KNdS2 (0001) on top of SbI3 (01-12) / ML-r2SCAN+rVV10 (remark: this method failed a lab check) / W_sep: 0.2 J m⁻²
Th (111) on top of Lu (0001) / ML-r2SCAN+rVV10 (remark: this method failed a lab check) / W_sep: 2.5 J m⁻²
I4/mcm Mo2B(101) on P63/mmc Nb2GaC(0001) / ML-r2SCAN+rVV10 (remark: this method failed a lab check) / W_sep: 5.2 J m⁻²
ScNi2 (100) on top of MgPdF6 (01-12) / ML-r2SCAN+rVV10 (remark: this method failed a lab check) / W_sep: 6.1 J m⁻²
orthorhombic SrZrO3 (010) on top of ThOS (001) / ML-r2SCAN+rVV10 (remark: this method failed a lab check) / W_sep: 1.0 J m⁻²
tetragonal BaTiO3 (100) on top of TiSb2 (110) / ML-r2SCAN+rVV10 (remark: this method failed a lab check) / W_sep: 1.3 J m⁻²
CaS (100) on top of ZnSb (100) / ML-r2SCAN+rVV10 (remark: this method failed a lab check) / W_sep: 0.3 J m⁻²
SiSe2 (100) on top of cubic TaN (100) / ML-r2SCAN+rVV10 (remark: this method failed a lab check) / W_sep: 0.7 J m⁻²
FePt (001) on top of KMgF3 (100) / ML-r2SCAN+rVV10 (remark: this method failed a lab check) / W_sep: 0.7 J m⁻²
AlInP2 (001) [zincblende (100)] on top of Bi2TeO6 (010) / ML-r2SCAN+rVV10 (remark: this method failed a lab check) / W_sep: 1.7 J m⁻²
As2Te3 (201) on top of TiO2 (112) (I4_1/amd) / ML-r2SCAN+rVV10 (remark: this method failed a lab check) / W_sep: 0.2 J m⁻²
Pt2Si (112) on top of RbDyS2 (10-14) / ML-r2SCAN+rVV10 (remark: this method failed a lab check) / W_sep: 1.0 J m⁻²